Zn3Pd on amorphous ZrO2 / ML-DFT-r2SCAN (remark: a learned potential made the glass) / work of adhesion W_ad for rigid separation 0.93 J m⁻²
(001) orthorhombic Pa2Ni8CuSi surface [Pmmm, orthorhombic] / ML-RPBE / adsorption energy of atomic hydrogen at the GGA-RPBE level -0.57 eV
trigonal NaMnP2O7 [P-3, trigonal] / ML-r2SCAN+U / E_form -2.40 eV/atom
Zn7AgAu16 [P-31m] / ML-DFT-r2SCAN / E_form -0.14 eV/atom
monoclinic ordered SnTe0.5Se0.5 [P21/m, monoclinic], nitrogen-on-selenium substitution / ML-r2SCAN+rVV10 with HSE06 band edges (remark: further charges may be stable) / (0/-) acceptor level above the valence band 0.00 eV
K0.5Ag0.5TaO3–SrHfO3 heterointerface, pseudomorphic on PrScO3(001) / an ML model of a dielectric-dependent hybrid + SOC (remark: this method failed a lab check) / conduction band lineup (SrHfO3 measured from K0.5Ag0.5TaO3) 2.23 eV
triclinic CeHf3O8 [P1, triclinic], aluminum-on-hafnium substitution / an ML model of the study of a defect (r2SCAN, against HSE06's band edges) (remark: further charges may be stable) / ΔH_f of the defect at E_F = E_VBM + E_g/2 in its most favorable growth limit 1.83 eV
Sr0.5Ca0.5HfO3–PbZr0.25Ti0.75O3 heterointerface, pseudomorphic on BaHf0.75Sn0.25O3(001) / an ML model of a dielectric-dependent hybrid + SOC (remark: this method failed a lab check) / valence band lineup (Sr0.5Ca0.5HfO3 measured from PbZr0.25Ti0.75O3) -1.35 eV
TbSc3Ti2S10 [P2] / ML-DFT-r2SCAN / electron effective mass m* 1.72 m_e
orthorhombic LaBe3BiAt6CO23 [Pbca, orthorhombic] / ML-DFT-r2SCAN / effective hole mass 7.2 m_e
YGaO3 [C2/c] / ML-DFT-r2SCAN / ε_s 12.1
rhombohedral BaPtZnGa [R3m, rhombohedral] / ML-DFT-r2SCAN / electron-phonon resistivity at 300 K 31.2 μΩ-cm